# Estimates from a network trained on simulations for materials that may not exist

Q: What does ML-r2SCAN+U give for Ba2Y2CuPdO8 in Pnma?
A: The Curie Weiss temperature is -12 K.